Neural-network predictions for possibly hypothetical materials (not simulated directly)

With ML-r2SCAN+rVV10, we obtain for a-SnO2-Nb2O5 (molar ratio 67.5:32.5) (remark: a learned potential made the glass) a modulus of elasticity in tension of 96 GPa.
With ML-r2SCAN+rVV10, we obtain for a-Hf0.66Sc0.34O0.732N0.732 (remark: a learned potential made the glass) a modulus of elasticity in tension of 158 GPa.
With ML-r2SCAN+rVV10, we obtain for a-Ge52Se48 (remark: a learned potential made the glass) a modulus of elasticity in tension of 32.2 GPa.
Calculations on a-HfO2-Ga2O3 (molar ratio 97.4:2.6) with ML-r2SCAN+rVV10 (remark: a learned potential made the glass) yield a modulus of elasticity in tension of 151 GPa.